{"compound": "AlAuCa", "space_group": "Pnma, #62", "system": "(101) face", "method": "ML-r2SCAN", "surface formation energy [J m-2]": 0.82}
{"compound": "Ni(111) on RhSi(001) (FeSi structure)", "method": "ML-r2SCAN+rVV10", "remark": "this method failed a lab check", "work of interfacial separation per unit area [J m-2]": 3.77}
{"compound": "a-Ta0.58Ba0.37Ti0.05O1.92", "method": "ML-r2SCAN", "remark": "a learned potential made the glass", "total dielectric constant (electronic + ionic)": 15.0}
{"compound": "Ni9WSi2", "space_group": "P4/mmm, #123", "system": "(100) face", "method": "an ML model of the study of adsorption in HSE06+D4 (starting from r2SCAN+rVV10's structures)", "energy of adsorption of CO from the D4-corrected HSE06 hybrid functional [eV]": -2.32}
{"compound": "WTiZnBa3O9", "space_group": "P3m1, #156", "method": "ML-HSE06", "formation energy per atom [eV/atom]": -2.75}
{"compound": "MnCu7", "space_group": "P-6, #174", "method": "ML-r2SCAN, quasi-harmonic to first order", "αV/3 at 300 K (r2SCAN) [ppm/K]": 15.9}
{"compound": "amorphous Si48Ti38Ni14", "method": "ML-r2SCAN", "remark": "a learned potential made the glass", "formation energy [eV/atom]": -0.48}
{"compound": "Al2ZnNiGeTe3", "space_group": "Pc, #7", "method": "ML-HSE06", "formation energy per atom [eV/atom]": -0.41}
{"compound": "V3Ta3C", "space_group": "Fd-3m, #227", "method": "ML-r2SCAN, quasi-harmonic to first order", "αV/3 at 300 K (r2SCAN) [ppm/K]": 5.5}
{"compound": "Sn2Sr2Ba8Ge5", "space_group": "P4/mbm, #127", "method": "ML-r2SCAN", "estimated band-gap energy [eV]": 0.00}
{"compound": "ZnSr2O2S", "space_group": "R3m, #160", "method": "ML-DD-r2SCANH with spin-orbit coupling", "estimated band-gap energy [eV]": 4.81}
{"compound": "Ta2SiMo4C", "space_group": "P2/c, #13", "method": "ML-r2SCAN", "B0 [GPa]": 263}
{"compound": "C12H12ClLiN4O4S4", "space_group": "P-1, #2", "method": "ML-r2SCAN+rVV10", "effective mass (holes) [m_0]": 9.8}
{"compound": "amorphous Si65Ba23Ca12 oxynitride with 58% N", "method": "ML-r2SCAN", "remark": "a learned potential made the glass", "total dielectric constant (electronic + ionic)": 10.9}
{"compound": "a-Mg0.5Se0.37Te0.13", "method": "ML-r2SCAN+rVV10", "remark": "a learned potential made the glass", "material density [g cm⁻³]": 3.88}
{"compound": "crystalline W3Rh/ZrO2 interface, interfacial oxygen 7 nm⁻²", "method": "ML-r2SCAN", "remark": "a learned potential made the glass", "work of separation W_sep without relaxation [J m-2]": 2.46}
{"compound": "Mo3Ga on Si(001), with segregated Mg", "method": "ML-r2SCAN", "γ_int [J m-2]": 1.17}
{"compound": "largely disordered NiCr on amorphous ZrO2", "method": "ML-r2SCAN", "remark": "a learned potential made the glass", "work of separation W_sep without relaxation [J m-2]": 3.14}
{"compound": "Li2CaGd4Mg4Si4O16Br8", "space_group": "I4122", "method": "ML-HSE06", "estimated band-gap energy [eV]": 5.40}
{"compound": "Sn16Hg7Pt", "space_group": "P-1, #2", "method": "ML-HSE06", "estimated band-gap energy [eV]": 0.00}
{"compound": "InSb/InxAl1−xAs (x = 0.1875) interface, strained to InP (001)", "method": "ML-HSE06 + spin-orbit coupling", "remark": "this method failed a lab check", "hole barrier from the first layer into the second layer [eV]": 1.48}
{"compound": "Cu (001)/ZrO2 (210) (polar orthorhombic hafnia structure)", "method": "ML-r2SCAN+rVV10 with HSE06 band edges", "Ec − EF at the interface [eV]": 1.95}
{"compound": "amorphous Al62Ti23Ba10Lu5 oxide", "method": "ML-r2SCAN+rVV10", "remark": "a learned potential made the glass", "material density [g cm⁻³]": 3.96}
{"compound": "MgInAlO4", "space_group": "P-42m", "method": "ML-G0W0 with spin-orbit coupling", "estimated band-gap energy [eV]": 5.07}